# Values estimated by a neural network (not calculations)

We ran ML-r2SCAN with HSE06 band edges on Li on Zn's site in MgZn3O4 (Pmn21) (remark: further charges may be stable) and found that its (0/-) thermodynamic transition level above the valence band edge is 0.78 eV.